Calculated results with some random noise added

| crystal | symmetry | case | theory | remark | result |
|---|---|---|---|---|---|
| monoclinic HfO2 | P21/c | Ca on Hf's site next to interstitial H | approximate HSE06 | the host may rearrange around Ca_Hf–H_i(+1); the host may rearrange around Ca_Hf(0) | complex binding energy for Ca_Hf[0] + H_i[+] ⇌ (Ca_Hf-H_i)[+] (positive means attraction) 0.29 eV |
| theta-Al2O3 | C2/m | Ga on Al's site next to Ga on Al's site | approximate HSE06 | - | complex binding energy for neutral pair from neutral constituents (positive means attraction) 0.35 eV |
| ordered Hf0.5Zr0.5O2 | Pc, #7 | Sr_Hf-Ti_Hf pair, long-range-ordered alloy | approximate HSE06 | - | complex binding energy for Fermi level in the middle of the gap (positive means attraction) 0.52 eV |
| 4H-SiC | - | F_C-V_Si pair | approximate HSE06 | v_Si can rearrange into a lower defect | complex binding energy for F_C[0] + V_Si[3−] ⇌ (F_C-V_Si)[3−] (positive means attraction) 3.99 eV |
| low quartz (SiO2) | - | Ge_Si-S_O pair | approximate HSE06 | - | complex binding energy for Ge_Si[−] + S_O[0] ⇌ (Ge_Si-S_O)[−] (positive means attraction) 1.48 eV |
| Si-I | - | N_Si-Te_Si pair | approximate HSE06 | - | complex binding energy for Fermi level in the middle of the gap (positive means attraction) 2.2 eV |
| bixbyite In2O3 | - | Ge_In-Ge_In pair | approximate HSE06 | - | complex binding energy for Ge_In[+] + Ge_In[+] ⇌ (Ge_In-Ge_In)[2+] (positive means attraction) -0.71 eV |
| wurtzite GaN | - | Sn_Ga-N_i pair | approximate HSE06 | - | complex binding energy for Sn_Ga[+] + N_i[+] ⇌ (Sn_Ga-N_i)[2+] (positive means attraction) -0.54 eV |
| monoclinic ZrO2 | P21/c, #14 | Ca_Zr-Ga_Zr pair | approximate HSE06 | the host may rearrange around Ca_Zr–Ga_Zr(-1); the host may rearrange around Ca_Zr(0) | complex binding energy for Ca_Zr[0] + Ga_Zr[−] ⇌ (Ca_Zr-Ga_Zr)[−] (positive means attraction) 1.22 eV |
| wurtzite AlN | - | Ti_Al-Zn_Al pair | approximate HSE06 | - | complex binding energy for Ti_Al[0] + Zn_Al[−] ⇌ (Ti_Al-Zn_Al)[−] (positive means attraction) 0.09 eV |